{"formula": "tetragonal YbLiS2", "sg": "I41md", "xc": "ML-HSE06", "electronic permittivity": 5.7}